Predictions of a model fitted to DFT for possibly hypothetical materials (not first-principles results)

Ba solute in Cu at 750 K; ML-r²SCAN; ΔG$_{seg}$ (bulk → GB): -2.28 eV
O solute in Ta at 700 K; ML-r²SCAN; ΔG$_{seg}$ (bulk → GB): -1.35 eV
Tl solute in Ir at 750 K; ML-r²SCAN; ΔG$_{seg}$ (bulk → GB): -1.12 eV
La solute in Rh at 800 K; ML-r²SCAN; ΔG$_{seg}$ (bulk → GB): -1.79 eV
Br in Ni at 600 K; ML-r²SCAN; ΔG$_{seg}$ (bulk → GB): -1.27 eV
Zr solute in Ag at 900 K; ML-r²SCAN; ΔG$_{seg}$ (bulk → GB): -0.12 eV
I solute in Ni at 800 K; ML-r²SCAN; ΔG$_{seg}$ (bulk → GB): -1.31 eV
Tl in Ni at 750 K; ML-r²SCAN; ΔG$_{seg}$ (bulk → GB): -0.97 eV